Bi<sub>2</sub>Al<sub>6</sub>Rh in P-62m; ML-r2SCAN+rVV10; VLT (10 nm film): 12.4 %
Sc<sub>2</sub>SrBa<sub>2</sub> in C2/m; ML-r2SCAN; VLT (10 nm film): 39.5 %
GaRuVTi in F-43m; ML-r2SCAN; VLT (10 nm film): 15.1 %
Zr2CrNiIr2Al2 in P-4m2; ML-r2SCAN; VLT (10 nm film): 24.6 %